Surrogate-model predictions

4H-silicon carbide (P63mc), Pd_C-C_Si complex | ML-hybrid DFT (HSE06) | complex binding energy ((C_Si–Pd_C) (q = +1) from C_Si (q = 0) + Pd_C (q = +1), positive if bound): 2.34 eV
m-hafnium oxide, Zr_Hf-Na_Hf complex | surrogate hybrid DFT (HSE06) | complex binding energy (Fermi energy at mid-gap, positive if bound): 0.07 eV